Estimates, from a fitted model

compound | ML-estimated highest phonon frequency [cm⁻¹]
Ni3Si2Te6 is 443
SrLaSWO6 is 989
VSmSi is 337
WFeCa2O6 is 801
Ta2CaSr3O9 is 848
Y2FeS4 is 365
GaAlY2O6 is 745
Sn2CdN2 is 575
ZnOP0.018N0.002 is 594
Ba3Sb2Cl16 is 336
Fe2.4196Mn0.2104Al0.23O4 is 711
NaY0.95Tb0.05S2 is 281
Rb0.54Ge0.46AgC2 is 1722
Pb1.3Ba0.7ZnSO6 is 1134
VNa3Se4 is 347
PdLi2C2 is 1950